Machine-learning estimates for known or invented materials

ML-r2SCAN+rVV10 with HSE06 band edges run on Mg2CdTe3 in Cc, point defect v_Te, in the growth that favours it most (remark: further charges may be stable) finished: ΔE_f(q = 0) with the Fermi energy at the VBM = 2.19 eV
ML-r2SCAN with HSE06 band edges run on BaHfMg2AsO4F7 in Cc, point defect v_As, in the growth that favours it most (remark: further charges may be stable) finished: ΔE_f(q = 0) with the Fermi energy at the VBM = 6.51 eV
ML-r2SCAN+rVV10 with HSE06 band edges run on YCuTe2 in P3m1, point defect Br_Te, in the growth that favours it most (remark: further charges may be stable) finished: ΔE_f(q = 0) with the Fermi energy at the VBM = 1.52 eV
ML-r2SCAN+rVV10 with HSE06 band edges run on AgCuCdSnSe4 in I-4, point defect Ag_Cd, in the growth that favours it most (remark: further charges may be stable) finished: ΔE_f(q = 0) with the Fermi energy at the VBM = 0.65 eV